## SrAgZn₃ [Cmcm]
ML-r2SCAN meta-GGA results
imaginary part of the interband dielectric function at 5 eV: 3.7